Estimated by a model fitted to DFT

cubic BN, substitutional Mo on the B site next to W occupying one B site by ML-HSE06 -> binding energy (positive if they attract) (Mo_B(0) + W_B(-1) → Mo_B–W_B(-1)) 2.15 eV
wurtzite AlN, Ge on the Al sublattice in the first coordination shell of Br substituting for N by ML-predicted HSE06 -> energy released by the reaction Br_N(0) + Ge_Al(-1) → Br_N–Ge_Al(-1) 1.33 eV
cubic GaAs, Cl at an As site paired with Sn replacing a Ga atom by surrogate HSE06 (remark: shallow levels aren't counted) -> ε(+2/+1) referenced to the valence band edge 0.31 eV
4H-SiC, nearest-neighbour pair of substitutional Ti on the Si site and the Cr_i defect by ML-HSE06 -> binding energy (attraction positive) for Ti_Si(0) + Cr_i(+1) → Ti_Si–Cr_i(+1) 0.71 eV
In0.5Ga0.5As, with In and Ga in alternate (001) planes (the real alloy is mostly random), extra K atom between lattice sites in the first coordination shell of the As monovacancy by ML-estimated HSE06 -> stabilization energy of the pair in v_As(+1) + K_i(+1) + 2 e⁻ → v_As–K_i(0) 0.32 eV
wurtzite GaN, Ga atom at an interstitial site beside a Mo atom occupying a Ga site by ML-predicted HSE06 (remark: shallow levels aren't counted) -> energy of the +3/+2 transition above the valence band top 1.79 eV
monoclinic ZrO2 (P21/c), substitutional gallium on the zirconium sublattice paired with a W_Zr substitution by estimated HSE06 (remark: shallow levels aren't counted) -> +2/+1 transition level relative to the CBM (downward) 4.8 eV
bixbyite In2O3 (Ia-3), C atom occupying an O site next to Ta in place of one In atom by ML-predicted HSE06 -> binding energy (positive if they attract) (between neutral defects) 0.74 eV
polar orthorhombic HfO2, W occupying one Hf site immediately neighbouring the Fe_Hf substitutional defect by ML-HSE06 -> binding energy (positive if they attract) (Fermi level at the host's own trapped hole's level) -0.26 eV
α-Al2O3 (R-3c), Sb on Al's site next to Ti on Al's site by surrogate HSE06 (remark: shallow levels aren't counted) -> -2/-3 ionization level above the VBM 7.28 eV
Si, interstitial Ge atom in the -2 charge state, diamond-cubic by estimated r2SCAN -> migration barrier 0.74 eV
α-quartz SiO2, Se_O substitution paired with a Li_i interstitial by ML-predicted HSE06 (remark: shallow levels aren't counted) -> ε(+3/+1) referenced to the valence band edge 0.15 eV
cuprite (Cu2O), C on O's site next to interstitial F by ML-estimated HSE06 (remark: shallow levels aren't counted) -> position of the +1/0 level above the VBM 0.56 eV
rhombohedral LaAlO3 (R-3c), Mg at a site normally held by La paired with a single Cu atom replacing La at nearest-neighbour distance by ML-estimated HSE06 (remark: shallow levels aren't counted) -> E_C − ε(-1/-2) 4.16 eV
AlAs, defect pair of Cd incorporated on the Al sublattice and a vanadium interstitial by ML-predicted HSE06 -> binding energy of the complex ((Cd_Al–vanadiumᵢ)[+1] from Cd_Al[−1] + vanadiumᵢ[+2], positive = bound) 0.94 eV
hafnon, HfSiO4, Ni interstitial in the +1 charge state by estimated r2SCAN -> hopping barrier for long-range diffusion 0.45 eV
SiGe, ordered as zinc blende (the real alloy is random), nearest-neighbour pair of the Si monovacancy and Sn substituting for Si by ML-estimated HSE06 -> binding energy (positive if they attract) (Sn_Si(0) + v_Si(+1) → Sn_Si–v_Si(+1)) 0.24 eV
wurtzite ZnO (P63mc), complex of substitutional Re on the Zn sublattice and an extra, interstitial H atom by surrogate HSE06 -> complex binding energy, Re_Zn(+1) + H_i(+1) → Re_Zn–H_i(+2) -0.44 eV
β-Ga2O3, Si occupying one Ga site with substitutional P on the O site as its nearest neighbour by surrogate HSE06 -> binding energy (positive if they attract) (between neutral defects) 1.93 eV
2H-MoS2 (P63/mmc), Cu_i-H_i complex by surrogate HSE06 -> fixed-charge binding energy for Cu_i(0) + H_i(0) → Cu_i–H_i(0) 1.21 eV
bulk 2H-WSe2, Be_W-Se_W pair by estimated HSE06 -> binding energy of the -2 complex 0.21 eV
cubic Y2O3 (Ia-3), Al_Y substitution next to C in place of one Y atom by ML-estimated HSE06 -> binding energy evaluated at mid-gap 0.96 eV
Hf0.5Zr0.5O2 in hafnia's polar orthorhombic form, with Hf and Zr in alternate (001) planes, Fe on the Zr sublattice and one N atom in an interstitial position side by side by ML-HSE06 -> binding energy (Fermi level at mid-gap) 0.4 eV
CaF2 (Fm-3m), Se substituting for F next to Y on the Ca site by surrogate HSE06 -> binding energy, neutral complex from neutral partners 5.6 eV